Output of a DFT surrogate for possibly hypothetical materials.

Task: estimate the ML-r2SCAN+rVV10 result for a neutral selenium vacancy defect in Be2TeSe in R3m, No. 160 (Se-rich).
Answer: energy of formation 5.11 eV

Q: What does ML-r²SCAN give for Pt7Ni4CuZn12Sc12 in P-62m, No. 189?
A: The bulk resistivity at room temperature is 48 μΩ-cm.

Task: estimate the ML-r2SCAN+rVV10 result for KSc(Ge2O4)2·2H2O in P6_222, No. 180.
Answer: shear modulus G 25.4 GPa

Q: What does ML-r2SCAN+D3 give for amorphous As22Sn8Se38Te32 (remark: a learned potential made the glass)?
A: The estimated Eg excluding tail states is 1.23 eV.